At the ML-DFT-r2SCAN level, Nb3Lu on amorphous Al2O3 with 7 O/nm² between them (remark: a learned potential made the glass; this method failed a lab check) shows a gate electrode EWF of 3.52 eV. At the ML-DFT-r2SCAN level, the crystalline Mo3Ta/amorphous ZrO2 interface, with 7 O/nm² at the interface (remark: a learned potential made the glass; this method failed a lab check) shows a gate electrode EWF of 4.21 eV. According to ML-DFT-r2SCAN, InTi on amorphous Al2O3 with 4.5 O/nm² between them (remark: a learned potential made the glass; this method failed a lab check) has a gate electrode EWF of 4.18 eV. According to ML-DFT-r2SCAN, Cd3Si on amorphous HfO2 (remark: a learned potential made the glass; this method failed a lab check) has a gate electrode EWF of 3.86 eV. At the ML-DFT-r2SCAN level, the LuMo/amorphous SiO2 interface (remark: a learned potential made the glass; this method failed a lab check) shows a gate electrode EWF of 3.32 eV. According to ML-DFT-r2SCAN, the Cr3Ru/amorphous ZrO2 interface (remark: a learned potential made the glass; this method failed a lab check) has a gate electrode EWF of 4.17 eV. At the ML-DFT-r2SCAN level, the Sb3Ir/amorphous SiO2 interface (remark: a learned potential made the glass; this method failed a lab check) shows a gate electrode EWF of 4.47 eV. At the ML-DFT-r2SCAN level, the crystalline Nb3ZrC4/amorphous Al2O3 interface (remark: a learned potential made the glass; this method failed a lab check) shows a gate electrode EWF of 3.99 eV. According to ML-DFT-r2SCAN, the SrNi/amorphous HfO2 interface (remark: a learned potential made the glass; this method failed a lab check) has a gate electrode EWF of 3.29 eV. According to ML-DFT-r2SCAN, the crystalline Mo3ZrN4/amorphous ZrO2 interface, with 7 O/nm² at the interface (remark: a learned potential made the glass; this method failed a lab check) has a gate electrode EWF of 4.80 eV. At the ML-DFT-r2SCAN level, the crystalline TaAlN2/amorphous HfO2 interface, with 2 O/nm² at the interface (remark: a learned potential made the glass; this method failed a lab check) shows a gate electrode EWF of 4.17 eV. According to ML-DFT-r2SCAN, the crystalline Nb3ZrN4/amorphous SiO2 interface (remark: a learned potential made the glass; this method failed a lab check) has a gate electrode EWF of 4.09 eV. According to ML-DFT-r2SCAN, the crystalline V3Mo/amorphous Al2O3 interface, with 4.5 O/nm² at the interface (remark: a learned potential made the glass; this method failed a lab check) has a gate electrode EWF of 4.11 eV. According to ML-DFT-r2SCAN, the crystalline Sb3Ta/amorphous ZrO2 interface, with 4.5 O/nm² at the interface (remark: a learned potential made the glass; this method failed a lab check) has a gate electrode EWF of 4.49 eV. According to ML-DFT-r2SCAN, crystalline TiN on amorphous HfSiO4 (remark: a learned potential made the glass; this method failed a lab check) has a gate electrode EWF of 3.93 eV. According to ML-DFT-r2SCAN, AlTl on amorphous HfSiO4 (remark: a learned potential made the glass; this method failed a lab check) has a gate electrode EWF of 3.94 eV. According to ML-DFT-r2SCAN, the Re3Sn/amorphous HfO2 interface (remark: a learned potential made the glass; this method failed a lab check) has a gate electrode EWF of 4.41 eV. At the ML-DFT-r2SCAN level, the GaAl/amorphous SiO2 interface (remark: a learned potential made the glass; this method failed a lab check) shows a gate electrode EWF of 4.07 eV. At the ML-DFT-r2SCAN level, the Al3V/amorphous HfO2 interface (remark: a learned potential made the glass; this method failed a lab check) shows a gate electrode EWF of 3.49 eV. At the ML-DFT-r2SCAN level, the Ti3In/amorphous Al2O3 interface, with 4.5 O/nm² at the interface (remark: a learned potential made the glass; this method failed a lab check) shows a gate electrode EWF of 3.87 eV. According to ML-DFT-r2SCAN, the Ba3W/amorphous ZrO2 interface (remark: a learned potential made the glass; this method failed a lab check) has a gate electrode EWF of 3.54 eV. According to ML-DFT-r2SCAN, largely disordered HfAg on amorphous HfO2 with 7 O/nm² between them (remark: a learned potential made the glass; this method failed a lab check) has a gate electrode EWF of 3.70 eV. According to ML-DFT-r2SCAN, the FeLu/amorphous HfSiO4 interface, with 4.5 O/nm² at the interface (remark: a learned potential made the glass; this method failed a lab check) has a gate electrode EWF of 3.79 eV. According to ML-DFT-r2SCAN, largely disordered LaPt on amorphous HfO2 (remark: a learned potential made the glass; this method failed a lab check) has a gate electrode EWF of 3.41 eV. According to ML-DFT-r2SCAN, AgPd on amorphous Al2O3 (remark: a learned potential made the glass; this method failed a lab check) has a gate electrode EWF of 4.52 eV. At the ML-DFT-r2SCAN level, the crystalline HfAlC2/amorphous HfO2 interface (remark: a learned potential made the glass; this method failed a lab check) shows a gate electrode EWF of 3.63 eV. According to ML-DFT-r2SCAN, the crystalline ZrReN2/amorphous ZrO2 interface (remark: a learned potential made the glass; this method failed a lab check) has a gate electrode EWF of 4.06 eV. At the ML-DFT-r2SCAN level, the TiMg/amorphous ZrO2 interface (remark: a learned potential made the glass; this method failed a lab check) shows a gate electrode EWF of 3.60 eV. According to ML-DFT-r2SCAN, the ZrN/amorphous Al2O3 interface, with 4.5 O/nm² at the interface (remark: a learned potential made the glass; this method failed a lab check) has a gate electrode EWF of 4.39 eV. At the ML-DFT-r2SCAN level, PtRh on amorphous HfO2 (remark: a learned potential made the glass; this method failed a lab check) shows a gate electrode EWF of 4.94 eV. At the ML-DFT-r2SCAN level, crystalline V on amorphous HfSiO4 (remark: a learned potential made the glass; this method failed a lab check) shows a gate electrode EWF of 4.06 eV. According to ML-DFT-r2SCAN, the ZrSr/amorphous HfSiO4 interface (remark: a learned potential made the glass; this method failed a lab check) has a gate electrode EWF of 3.65 eV.